Estimated by a model fitted to DFT

film of cubic YSe(100) on tetragonal ZrO2(001) / ML-estimated r2SCAN+rVV10 (remark: this method failed a lab check: work of separation) / separation work 1.1 J/m2
film of orthorhombic Cu2SnTe3(010) on tetragonal AgAlTe2(110) / ML-estimated r2SCAN+rVV10 (remark: this method failed a lab check: work of separation) / separation work 0.8 J/m2
film of tetragonal TaP(103) on trigonal Sb2Te(0001) / ML-estimated r2SCAN+rVV10 / separation work 0.8 J/m2
film of tetragonal TlSe(100) on trigonal Pr2O2Se(0001) / ML-estimated r2SCAN+rVV10 / separation work 0.7 J/m2
film of tetragonal W5Si3(101) on rhombohedral Cr2O3(01-12) / ML-estimated r2SCAN+rVV10 (remark: this method failed a lab check: work of separation) / separation work 2.5 J/m2
Cmcm Sr3Sn2O7(100) on Amm2 KNbO3(010) / ML-estimated r2SCAN+rVV10 / separation work 0.6 J/m2
film of hexagonal Hf5Ge3(10-10) on hexagonal MoS2(0001) / ML-estimated r2SCAN+rVV10 (remark: this method failed a lab check: work of separation) / separation work 1.9 J/m2
film of tetragonal V3B2(100) on cubic SrHg(110) / ML-estimated r2SCAN+rVV10 / separation work 2.5 J/m2
P-3m1 PtS2(0001) on C2/m BaBiO3(001) / ML-estimated r2SCAN+rVV10 / separation work 0.4 J/m2
I4/mmm TiGa3(101) on Pnma Ni2Ge(100) / ML-estimated r2SCAN+rVV10 / separation work 3 J/m2
Pm-3n V3Si(110) on Cmcm CaAg(010) / ML-estimated r2SCAN+rVV10 / separation work 2 J/m2
film of hexagonal SrAg5(10-10) on tetragonal BaMoO4(101) / ML-estimated r2SCAN+rVV10 (remark: this method failed a lab check: work of separation) / separation work 0.8 J/m2
film of hexagonal MoN(10-11) on tetragonal Pd4Se(110) / ML-estimated r2SCAN+rVV10 / separation work 3.1 J/m2
film of cubic LaPb3(110) on tetragonal CuInS2(110) / ML-estimated r2SCAN+rVV10 (remark: this method failed a lab check: work of separation) / separation work 1.2 J/m2
film of cubic NbN(100) on tetragonal Mo3B2(100) / ML-estimated r2SCAN+rVV10 / separation work 4.6 J/m2
P63/mmc AuSn(0001) on P-3m1 MgCl2(0001) / ML-estimated r2SCAN+rVV10 (remark: this method failed a lab check: work of separation) / separation work 0.2 J/m2
P63/mmc La(0001) on P-3m1 CaMg2Bi2(10-11) / ML-estimated r2SCAN+rVV10 (remark: this method failed a lab check: work of separation) / separation work 1.2 J/m2
film of hexagonal YSi2(10-11) on hexagonal Ti2GaN(0001) / ML-estimated r2SCAN+rVV10 / separation work 3.7 J/m2
P4/nmm CaHCl(001) on P4/nmm WO3(001) / ML-estimated r2SCAN+rVV10 / separation work 0.5 J/m2
film of cubic Ni(110) on orthorhombic NdGaO3(001) / ML-estimated r2SCAN+rVV10 (remark: this method failed a lab check: work of separation) / separation work 2 J/m2
film of cubic TaC(100) on orthorhombic KAuO2(001) / ML-estimated r2SCAN+rVV10 (remark: this method failed a lab check: work of separation) / separation work 0.3 J/m2